At the ML-r2SCAN and r2SCAN+rVV10 level, C$_{14}$H$_{16}$F$_{3}$NO$_{2}$ (#2) shows an ε$_{s}$ of 3.6.

According to ML-r2SCAN, the (112) surface plane of aluminum phosphate (#109) has a VBM depth below vacuum of 7.7 eV.

According to ML-HSE06, the (010) surface plane of Ca$_{2}$FeSbO$_{6}$ (#14) (from the bulk band edges) has a VBM depth below vacuum of 7.5 eV.

At the ML-r2SCAN with HSE06 band edges level, LaSn$_{3}$ on top of GaP (110) (remark: this method failed a lab check) shows an E$_{c}$ − E$_{F}$ at the interface of 1.3 eV.

According to an ML model of a dielectric-dependent hybrid + spin-orbit coupling, the interface of KTaO$_{3}$ with SrSnO$_{3}$, pseudomorphic on YInO$_{3}$(001) (remark: this method failed a lab check) has a barrier height for electrons going from KTaO$_{3}$ to SrSnO$_{3}$ of 0.2 eV.

According to ML-HSE06, N on S's site in Ni3SeS2 (Cc) (remark: further charges may be stable) has a trap level E$_{t}$ − E$_{v}$ (-1/0) of 0.2 eV.

At the ML-HSE06 level, C on N's site in Zn4P6ON12 (I-43m) (remark: further charges may be stable) shows a trap level E$_{t}$ − E$_{v}$ (-1/0) of 2.3 eV.

At the ML-r2SCAN level, MgCu$_{2}$NiO$_{5}$ (#51) shows a m$_{e}$* of 1.3 m₀.

At the ML-r2SCAN level, RbNa$_{2}$PO$_{4}$ (#121) shows an effective hole mass of 7 m₀.

At the ML-r2SCAN level, the (01-1) surface of Bi16SnO19(SO3)7 (P1) shows an E$_{surf}$ of 0.5 J/m2.

According to ML-r2SCAN with HSE06 band edges, VP on top of In$_{2}$AsP (001) (remark: this method failed a lab check) has an E$_{c}$ − E$_{F}$ at the interface of 0.0 eV.

According to ML-r2SCAN+rVV10, Al and Ga on each other's sites in Ga2AlAs3 (I-4m2) (charge: 0) has a formation energy of a close antisite pair of 0.0 eV.

According to ML-r2SCAN+rVV10, Si13H7F4N (P21) has a predicted E$_{gap}$ of 1.8 eV.

According to ML-r2SCAN, Hf$_{3}$Ru$_{4}$In (#229) has an ω$_{p}$ of 4.2 eV.

According to ML-r2SCAN+rVV10 with HSE06 band edges, the single-layer h-BN/Sc (10-10) interface (remark: this method failed a lab check) has an E$_{c}$ − E$_{F}$ at the interface of 1.6 eV.

At the ML-r2SCAN+D3 level, a-Se$_{55}$As$_{21}$Sb$_{15}$Si$_{9}$ (remark: a learned potential made the glass) shows a predicted E$_{g}$ excluding tail states of 1.7 eV.